Estimated by a model fitted to DFT

Compound & Space group & Case & Theory & Result \\
\hline
polar orthorhombic hafnium oxide & Pca2$_{1}$ & O$_{i}$-Na$_{i}$ associate & ML-predicted DFT-HSE06 & pairing energy for (Na$_{i}$–O$_{i}$)$^{+}$ formed from Na$_{i}^{+}$ + O$_{i}^{0}$ (positive = bound) 0.17 eV \\
4H-silicon carbide & - & Lu$_{Si}$-Ge$_{Si}$ associate & ML-DFT-HSE06 & pairing energy for (Ge$_{Si}$–Lu$_{Si}$)$^{0}$ formed from Ge$_{Si}^{0}$ + Lu$_{Si}^{0}$ (positive = bound) -0.02 eV \\
alpha-gallium nitride & - & Va$_{N}$-Y$_{Ga}$ associate & ML-estimated DFT-HSE06 & pairing energy for (Y$_{Ga}$–Va$_{N}$)$^{+}$ formed from Y$_{Ga}^{0}$ + Va$_{N}^{+}$ (positive = bound) 0.46 eV \\
IGZO (InGaZnO$_{4}$) & P2/m & W$_{Zn}$-F$_{O}$ associate, alloy with ordered site occupancy & ML-estimated DFT-HSE06 & pairing energy for neutral defects (positive = bound) -0.13 eV \\
rock-salt magnesium oxide & - & Li$_{Mg}$-Ag$_{Mg}$ associate & ML-predicted DFT-HSE06 & pairing energy for neutral defects (positive = bound) 0.97 eV \\
alpha-quartz silica & P3$_{2}$21 & S$_{O}$-Br$_{O}$ associate & surrogate DFT-HSE06 & pairing energy for (Br$_{O}$–S$_{O}$)$^{+}$ formed from Br$_{O}^{+}$ + S$_{O}^{0}$ (positive = bound) 0.34 eV \\
hexagonal La2O3 & P-3m1 & B on La's site next to N on O's site & estimated DFT-HSE06 & pairing energy for neutral defects (positive = bound) 0.45 eV \\
HZO (HfZrO$_{4}$) & Pc & Fe$_{i}$-C$_{Zr}$ associate, alloy with ordered site occupancy & ML-estimated DFT-HSE06 & pairing energy for (C$_{Zr}$–Fe$_{i}$)$^{3+}$ formed from C$_{Zr}^{0}$ + Fe$_{i}^{3+}$ (positive = bound) 1.94 eV \\